Estimates for ideal, clean interfaces

SrHg(100)/La4Ti3O12(10-14) interface by ML-estimated r²SCAN+rVV10 (remark: this method failed a lab check: work of separation) => separation work 1.02 J/m²
SrRuO3(010)/NaCl(100) interface by ML-estimated r²SCAN+rVV10 (remark: this method failed a lab check: work of separation) => separation work 1.42 J/m²
NbRu(101)/K2S3(110) interface by ML-estimated r²SCAN+rVV10 (remark: this method failed a lab check: work of separation) => separation work 1.82 J/m²
P-3m1 Ni2In3(10-10) on P63mc CdS(10-10) by ML-estimated r²SCAN+rVV10 (remark: this method failed a lab check: work of separation) => separation work 1.12 J/m²
Ni3Se2(01-12)/ScGe2(021) interface by ML-estimated r²SCAN+rVV10 => separation work 1.89 J/m²
Ni3Se2(01-12)/BaSnO3(110) interface by ML-estimated r²SCAN+rVV10 (remark: this method failed a lab check: work of separation) => separation work 1.2 J/m²
NiAl(110)/Rb2O(110) interface by ML-estimated r²SCAN+rVV10 (remark: this method failed a lab check: work of separation) => separation work 1.45 J/m²
Im-3m Cs(100) on Fm-3m GeTe(100) by ML-estimated r²SCAN+rVV10 (remark: this method failed a lab check: work of separation) => separation work 0.56 J/m²
Zr(0001)/LaH2(110) interface by ML-estimated r²SCAN+rVV10 => separation work 1.83 J/m²
Au(111)/MnPd(001) interface by ML-estimated r²SCAN+rVV10 => separation work 3.19 J/m²
MnPd(001)/Pt(100) interface by ML-estimated r²SCAN+rVV10 => separation work 5.82 J/m²
SrGd2O4(001)/MgO(100) interface by ML-estimated r²SCAN+rVV10 => separation work 0.64 J/m²
Fm-3m Ag(100) on P63/mmc NiSb(0001) by ML-estimated r²SCAN+rVV10 => separation work 2.39 J/m²
Mg(10-10)/ZrW2(111) interface by ML-estimated r²SCAN+rVV10 => separation work 3.52 J/m²
P42/mnm TaO2(110) on P63/mmc Be(10-10) by ML-estimated r²SCAN+rVV10 => separation work 1.7 J/m²
YPd3(111)/TmTl(110) interface by ML-estimated r²SCAN+rVV10 => separation work 2.68 J/m²